{"compound": "Mg", "space_group": "Pm3̄n, #223", "system": "dilute Fe dopant", "method": "ML-r2SCAN meta-GGA", "ΔH_sol (elemental solute reference) [eV]": 0.9}
{"compound": "Th₃Cd₂C", "space_group": "P4₁32, #213", "method": "ML-GGA-PBEsol", "room-temperature resistivity [μΩ-cm]": 110}